Estimates, from a fitted model

Table. ML-estimated band gap E_g [eV].
AgAlCl4: 4.93
CsRb(AsSe4)2: 1.89
CdN4 (cadmium nitride): 4.12
orthorhombic RbCa(BH4)3 (#33): 6.96
PbLa2Ni0.3Mn0.7O5: 2.04
LaNb2CdBrO7: 3.32
SrCr2Mo2O11: 1.82
InGaCuS3.4Te0.1: 1.88